ML-r²SCAN+D4 gives a (11-24)-oriented Cr2CCl2 surface (P-3m1) a surface energy γ of 0.45 J/m2.
ML-HSE06 gives CsInSiO4 (Pna21) an ion-clamped dielectric constant of 2.66.
ML-r2SCAN gives BaCd2GeS4 (C222_1) (temp. 300 K) a lattice contribution to thermal conductivity in the isotopically pure limit of 0.86 W/m-K.
ML-r²SCAN+rVV10 gives amorphous Si78C22 at 2.741 g/cm³ (remark: a learned potential made the glass) a formation energy of 0.24 eV atom⁻¹.
ML-r2SCAN gives Yb3MnN4 (Pnma) a predicted band gap Eg of 0.00 eV.
ML-HSE06 predicts that Ca2TiO4 (Pnma) (remark: without LO-TO splitting) has a highest optical phonon frequency at Γ of 822 cm^-1.
ML-r²SCAN+rVV10 predicts that Au(001)/B2O3(01−11) (trigonal boria structure) (remark: this method failed a lab check) has a work of separation of 0.34 J/m2.
ML-DD-RSH-CAM gives a Sm-for-Zn substitution (Sm_Zn) in zinc metasilicate (R-3) (remark: further charges may be stable; 4f levels left out) a donor level (+/0) above Ev of 7.23 eV.